| Formula | Symmetry | Case | Theory | Remark | Result |
|---|---|---|---|---|---|
| Pb1 Te3 Tl4 | I4/mcm, no. 140 | - | ML-HSE06 | - | predicted band gap 0.4 eV |
| K5H11C14Br2N6 | Cc, no. 9 | (101)-oriented surface | ML-r2SCAN | - | ionization energy 5.6 eV |
| ordered Rb1.5Na0.5S | Ama2, no. 40 | - | ML-r2SCAN+rVV10 | - | predicted band gap 2.5 eV |
| Al1 Be1 F1 Ir1 | I-42m, no. 121 | - | ML-r2SCAN | - | phonon-limited resistivity at 300 K 28 μΩ cm |
| O4 Re1 Si1 | P21/m, no. 11 | - | ML-r2SCAN | - | bulk modulus 185 GPa |
| Ba1 O14 P4 Rh2 | P-1, no. 2 | - | ML-GW (G0W0 from r2SCAN) | - | predicted band gap 4.1 eV |
| O6 Te1 Ti2 | P42/mnm, no. 136 | (111)-oriented surface, from the bulk band edges | ML-HSE06 | - | ionization energy 6.4 eV |
| germanium dioxide | P42/mnm, no. 136 | substitutional Ga impurity at the Ge site, defect formation energy minimized over growth conditions | ML-r2SCAN with HSE06 band edges | further charges may be stable | formation energy with Fermi level in mid gap 0.7 eV |
| As1 Ga1 S4 | I-4, no. 82 | 300 K | ML-r2SCAN+rVV10 | - | isotopically pure lattice thermal conductivity 6 W/(m K) |
| Ir3 Mn5 P3 | I41md, no. 109 | (001)-oriented surface | ML-PBEsol | - | surface energy 2.1 J/m2 |
| AlSb/In0.3125Al0.6875As0.875P0.125 on GaAs(110) | - | - | ML-HSE06 with spin–orbit coupling | this method failed a lab check | electron barrier from the first layer into the second 0.3 eV |
| InGeO3 | P4mm | - | ML-r2SCAN+rVV10 | - | bulk modulus 121 GPa |
| Cu3TaTe2S2 | Cmm2 | - | an ML model of an optimally tuned hybrid with spin-orbit coupling | - | predicted band gap 2.1 eV |
| hafnium | P63/mmc, no. 194 | dilute Ru impurity | ML-r2SCAN | - | heat of solution from its element 0.5 eV |
| Al3 Pa4 | P63/mmc, no. 194 | - | ML-r2SCAN+rVV10 | - | bulk modulus 98 GPa |
| Lu4GeS3 | I4/mmm | (114) surface | ML-r2SCAN | - | adsorption energy of H by r2SCAN 0.0 eV |